A fitted model's guesses for possibly hypothetical materials:

Q: What does ML-DFT (r2SCAN) give for tetragonal Ni2GaAl2 in I4mm?
A: The elastic shear modulus is 73 GPa.

Task: estimate the ML-DFT (PBEsol) result for monoclinic HfTi2V3 in C2/m.
Answer: elastic shear modulus 35 GPa

Q: What does ML-DFT (r2SCAN) give for triclinic LaAs2P in P1?
A: The elastic shear modulus is 34 GPa.

Q: What does ML-r²SCAN+rVV10 give for rhombohedral ordered Hg0.4Cd0.6Se in R-3m?
A: The elastic shear modulus is 18 GPa.

Q: What does ML-DFT (r2SCAN) give for Sc2Zr3Pd4 in Pnma?
A: The elastic shear modulus is 30 GPa.

Task: estimate the ML-r²SCAN+rVV10 result for orthorhombic In3Ge10Ni3 in Pmm2.
Answer: elastic shear modulus 41 GPa

Task: estimate the ML-DFT (r2SCAN) result for orthorhombic Ba4Au3Al in Pmm2.
Answer: elastic shear modulus 10 GPa

Q: What does ML-r²SCAN+U give for orthorhombic W3SeO12 in Pbcm?
A: The elastic shear modulus is 89 GPa.

Task: estimate the ML-r²SCAN+U result for monoclinic MgSeO3 in P2_1/c.
Answer: elastic shear modulus 38 GPa

Q: What does ML-DFT (PBEsol) give for trigonal Ti2Ge2N5 in P-3m1?
A: The elastic shear modulus is 72 GPa.

Task: estimate the ML-DFT (r2SCAN) result for hexagonal YFe3Ni2 in P6/mmm.
Answer: elastic shear modulus 63 GPa

Q: What does ML-DFT (r2SCAN) give for orthorhombic ScV2GaC in Cmcm?
A: The elastic shear modulus is 84 GPa.

Q: What does ML-r²SCAN+U give for monoclinic Ca5Co3Cu2Se5O30 in Pm?
A: The elastic shear modulus is 32 GPa.

Task: estimate the ML-r²SCAN+rVV10 result for PbCu2CdTe3S in Cm.
Answer: elastic shear modulus 17 GPa

Q: What does ML-r²SCAN+rVV10 give for KSi2Ag2SbS7 in P63/mmc?
A: The elastic shear modulus is 12 GPa.

Q: What does ML-DFT (r2SCAN) give for ZrCu2Al5 in Immm?
A: The elastic shear modulus is 67 GPa.

Task: estimate the ML-DFT (r2SCAN) result for rhombohedral MgSeO4·2H2O in R3.
Answer: elastic shear modulus 21 GPa

Q: What does ML-DFT (r2SCAN) give for trigonal Ta2Nb2V7Ge in P-3m1?
A: The elastic shear modulus is 63 GPa.

Task: estimate the ML-DFT (r2SCAN) result for rhombohedral Hf2Zr2NbB4N in R-3m.
Answer: elastic shear modulus 166 GPa

Task: estimate the ML-DFT (r2SCAN) result for orthorhombic LuHf2N3 in Immm.
Answer: elastic shear modulus 179 GPa

Task: estimate the ML-r²SCAN+U result for rhombohedral Rh2Mo3O12 in R-3.
Answer: elastic shear modulus 26 GPa

Q: What does ML-r²SCAN+rVV10 give for triclinic C11H14N4O2 in P1?
A: The elastic shear modulus is 6 GPa.

Q: What does ML-DFT (r2SCAN) give for monoclinic AgIr2 in C2/m?
A: The elastic shear modulus is 97 GPa.

Task: estimate the ML-DFT (r2SCAN) result for monoclinic Ca4PtMg in C2/c.
Answer: elastic shear modulus 12 GPa

Q: What does ML-DFT (r2SCAN) give for rhombohedral F2Rh3Ga in R-3m?
A: The elastic shear modulus is 42 GPa.

Q: What does ML-r²SCAN+rVV10 give for monoclinic Y2Mn2GaFeO8 in C2?
A: The elastic shear modulus is 57 GPa.

Q: What does ML-r²SCAN+rVV10 give for triclinic BaLiSi26RhN28 in P1?
A: The elastic shear modulus is 106 GPa.

Task: estimate the ML-DFT (r2SCAN) result for Ba5YGe3 in Cccm.
Answer: elastic shear modulus 14 GPa

Task: estimate the ML-r²SCAN+rVV10 result for orthorhombic C4H10ClN in Pnma.
Answer: elastic shear modulus 6 GPa

Q: What does ML-DFT (r2SCAN) give for orthorhombic Mg7Mn3Al9Ge2Rh in Pmmm?
A: The elastic shear modulus is 52 GPa.

Task: estimate the ML-DFT (r2SCAN) result for tetragonal Ni2RhPdGe2 in P4mm.
Answer: elastic shear modulus 59 GPa

Task: estimate the ML-DFT (r2SCAN) result for tetragonal YNi2Cu4 in I4/mmm.
Answer: elastic shear modulus 53 GPa